Estimated by a model fitted to DFT

1. TiAlN₂(001) [P4/mmm] [rock salt (100)] grown on SiC(100) [F4̄3m]: estimated r²SCAN+rVV10 (remark: this method failed a lab check: work of separation) W_sep 3.84 J m⁻²
2. I4/mcm Zr2Ni(110) on R-3 NiTiO3(0001): estimated r²SCAN+rVV10 (remark: this method failed a lab check: work of separation) W_sep 3.82 J m⁻²
3. SrNbO₃(010) [Pnma] grown on Ba₃MgNb₂O₉(011̄1) [P3̄m1]: estimated r²SCAN+rVV10 (remark: this method failed a lab check: work of separation) W_sep 2.96 J m⁻²
4. CaMg₂N₂(101̄1) [P3̄m1] grown on TlInTe₂(110) [I4/mcm]: estimated r²SCAN+rVV10 W_sep 0.61 J m⁻²
5. PtTe₂(0001) [P3̄m1] grown on NiMnSb(111) [F4̄3m]: estimated r²SCAN+rVV10 W_sep 1.93 J m⁻²
6. RuTe₂(111) [Pa3̄] grown on Sr₃P₂O₈(0001) [R3̄m]: estimated r²SCAN+rVV10 W_sep 0.39 J m⁻²
7. CuAu(101) bonded to B-terminated HfB₂(0001): estimated r²SCAN+rVV10 (remark: this method has passed no lab check, and failed one on pairs that react) W_sep 3.27 J m⁻²
8. Cmcm ScSi(111) on Fm-3m NbC(100): estimated r²SCAN+rVV10 W_sep 2.06 J m⁻²
9. RbSmO₂(101̄4) [R3̄m] grown on CaNb₂O₆(010) [Pbcn]: estimated r²SCAN+rVV10 W_sep 0.97 J m⁻²
10. F-43m CuI(110) on I4/mcm SrS2(001): estimated r²SCAN+rVV10 W_sep 0.62 J m⁻²
11. AgLaOS(001) [P4/nmm] grown on InGaZnO₄(112̄0) [R3m]: estimated r²SCAN+rVV10 W_sep 1.1 J m⁻²
12. Ag(111) bonded to Al-terminated Ti₃AlC₂(0001): estimated r²SCAN+rVV10 (remark: this method has passed no lab check, and failed one on pairs that react) W_sep 2.43 J m⁻²
13. Ir(001) on B-ended TaB2(0001) (aluminium diboride structure): estimated r²SCAN+rVV10 (remark: this method has passed no lab check, and failed one on pairs that react) W_sep 4.86 J m⁻²
14. MgAg(110) [Pm3̄m] grown on Gd₃BiO₃(100) [C2/m]: estimated r²SCAN+rVV10 (remark: this method failed a lab check: work of separation) W_sep 1.23 J m⁻²
15. C2/m Ni3Sn4(001) on R-3m Ca2PI(10-14): estimated r²SCAN+rVV10 (remark: this method failed a lab check: work of separation) W_sep 0.95 J m⁻²
16. R-3m YOF(0001) on P42/mnm CoF2(100): estimated r²SCAN+rVV10 W_sep 0.65 J m⁻²